Formula & Symmetry & Case & Method & Ionization potential (IP) [eV] \\
\hline
(01$\bar{1}$2)-oriented NiLu$_2$GeO$_6$ surface & R$\bar{3}$, rhombohedral & from the bulk band edges & ML-r2SCAN+U+rVV10 & 5.71 \\
Ba$_2$SiO$_4$ (dibarium silicate) & I4/mmm, tetragonal & (001) face, from the bulk band edges & ML-HSE06 & 3.51 \\
(310)-oriented LuZn$_2$NaO$_4$ surface & I$\bar{4}$2m, tetragonal & from the bulk band edges & ML-r²SCAN & 4.95 \\
CuGaTe2 & I-42d & (110) surface, from the bulk band edges & ML-HSE06 & 5.13 \\
(010)-oriented NbCoBa$_4$O$_8$ surface & Cmmm, orthorhombic & from the bulk band edges & ML-r2SCAN+U & 3.10 \\
(001)-oriented WAlO$_4$ surface & P2$_1$/c, monoclinic & from the bulk band edges & ML-r2SCAN+U & 5.66 \\
RbBF$_4$ (rubidium fluoroborate) & Pnma, orthorhombic & (001) face, from the bulk band edges & ML-HSE06 & 10.49 \\
(10$\bar{1}$4)-oriented Re$_6$Sc$_2$S$_{11}$ surface & R$\bar{3}$c, rhombohedral & from the bulk band edges & ML-HSE06 & 5.32 \\
(100)-oriented CsHMoO$_4$ surface & P2$_1$/c, monoclinic & from the bulk band edges & ML-r²SCAN & 7.04 \\
(11$\bar{1}$)-oriented Ga$_2$ZnSO$_6$ surface & C2/c, monoclinic & from the bulk band edges & ML-r2SCAN+U & 7.17 \\
(010)-oriented LaCN$_2$F surface & Cmcm, orthorhombic & from the bulk band edges & ML-HSE06 & 6.68 \\
(0001)-oriented Fe$_4$CoMgO$_8$ surface & R3m, rhombohedral & from the bulk band edges & ML-r2SCAN+U & 4.56 \\
(101)-oriented Ba$_2$SbO$_2$SBr surface & P2$_1$/m, monoclinic & from the bulk band edges & ML-r²SCAN & 4.63 \\
Ca3Al2BN3O3 & P21/c & (011) surface, from the bulk band edges & ML-r²SCAN & 4.00 \\
Mg4(CN2)N2 & Pnma & (100) surface, from the bulk band edges & ML-HSE06 & 4.51 \\
Sr3Bi2Se6 & C2/m & (010) surface, from the bulk band edges & ML-r²SCAN & 4.86 \\
Y11MoF36 & P21 & (001) surface, from the bulk band edges & ML-HSE06 & 6.96 \\
(0001)-oriented RhZnF$_6$ surface & R$\bar{3}$, rhombohedral & from the bulk band edges & ML-r²SCAN & 8.90 \\
(11$\bar{2}$0)-oriented CeLiCsBr$_6$ surface & P$\bar{6}$, hexagonal & from the bulk band edges & ML-HSE06 & 7.80 \\
(101)-oriented Ag$_3$B$_3$P$_4$S$_{16}$ surface & I4$_1$/acd, tetragonal & from the bulk band edges & ML-HSE06 & 6.51 \\
ZnO & F-43m & (110) surface, from the bulk band edges & ML-HSE06 & 6.93 \\
BaBi2Nb2O9 & Cmc21 & (010) surface, from the bulk band edges & ML-HSE06 & 7.41 \\
(010)-oriented Sc$_2$Ba$_3$P$_4$ surface & C2/c, monoclinic & from the bulk band edges & ML-r2SCAN+rVV10 & 3.34 \\
KAcO2 & R-3m & (10-14) surface, from the bulk band edges & ML-r²SCAN & 3.74 \\
(100)-oriented C$_4$H$_{16}$I$_4$N$_2$O$_2$Sn surface & P2$_1$/c, monoclinic & from the bulk band edges & ML-r2SCAN+rVV10 & 5.56 \\
(010)-oriented MoSrF$_6$ surface & C2/m, monoclinic & from the bulk band edges & ML-r2SCAN+U & 6.76 \\
(010)-oriented Fe$_4$Mg$_3$Sb$_6$O$_{24}$ surface & P$\bar{1}$, triclinic & from the bulk band edges & ML-r2SCAN+U & 7.49 \\
(101)-oriented Ni$_5$GeO$_8$ surface & C2/m, monoclinic & from the bulk band edges & ML-HSE06 & 6.32 \\
(0001)-oriented GeAs$_2$S$_4$ surface & R$\bar{3}$m, rhombohedral & from the bulk band edges & ML-r2SCAN+rVV10 & 5.57 \\
(0001)-oriented NiMnSe$_2$O$_8$ surface & P$\bar{3}$m1, trigonal & from the bulk band edges & ML-r2SCAN+U & 6.90 \\
(010)-oriented ZnAg$_2$SiO$_4$ surface & Cm, monoclinic & from the bulk band edges & ML-r²SCAN & 5.96 \\
Si3Ge3N8 & C222 & (001) surface, from the bulk band edges & ML-r²SCAN & 6.65 \\